Estimates, from a fitted model

Columns: ML-estimated band gap energy [eV]; ML-estimated heat conductivity [W/(m K)]; ML-estimated Debye θ [K]
Tb(SbS2)2, 1.30 0.94 235
CdNaTmSe3 (cadmium sodium thulium selenide), 2.45 1.26 199
Ba0.7Mg0.3O (barium magnesium oxide) (F-43m), 4.72 1.68 313
BiSbTeS2 (R-3m), 0.37 0.73 190
In4Mo12Se25 (indium molybdenum selenide), 0.54 2.51 241
Ca2As3 (calcium arsenide), 1.24 2.03 309
MgAl2Te4, 2.67 2.26 203
P3Ru2, 0.87 17.5 564
Tl2ZnSiS4, 2.67 0.62 185
CaSc2Se4 (calcium scandium selenide), 1.84 2.17 278
Mg2As0.15P1.85O7, 7.78 4.14 680
K2Hg3Sn2Se0.32S7.68, 2.38 0.51 161
ZnSiAs1.6Sb0.4, 1.55 6.9 329
Tl2LiNbS4, 2.37 0.72 159
Cu8Te6Ge, 0.62 1.12 211
Mo0.91Nb0.09Se2, 1.40 17.6 252